Approximate values from a learned model for known or invented materials (not first-principles results)

[ML-DFT (r2SCAN)] Li2B3O4N (space group Cmc21, #36) (remark: without LO-TO splitting): highest zone-center phonon frequency = 1281 cm⁻¹
[ML-r²SCAN+rVV10] Fr2Te2 (space group P63/mmc, #194): shear modulus = 4.63 GPa
[an ML model of a dielectric-dependent hybrid+SOC] β-Al1.5In0.5O3/β-Al0.75In0.5Ga0.75O3 heterostructure on a (010) β-Al0.25In0.25Ga1.5O3 substrate (remark: this method failed a lab check): hole barrier from the first layer into the second = -0.26 eV
[ML-r²SCAN+rVV10 with HSE06 band edges] RbCaF3(100) on top of zinc-blende BN(100): valence offset (film less substrate) = -4.89 eV
[ML-r²SCAN with HSE06 band edges] NbPd3 on a β-Ga2O3(001) substrate (remark: this method failed a lab check): electron barrier = 0.38 eV
[ML-r²SCAN+rVV10 with HSE06 band edges] Au(111) on KCl(110) (rock salt structure): electron barrier = 3.59 eV
[ML-r²SCAN+rVV10] C9H12N6OS (space group P-1, #2): mean electron effective mass = 6.2 electron masses
[an ML model of the study of adsorption in HSE06+D4 (starting from r²SCAN's structures)] RhAu2 (space group I4/mmm, #139), (118) surface plane: adsorption energy of CO by HSE06+D4 = -2.07 eV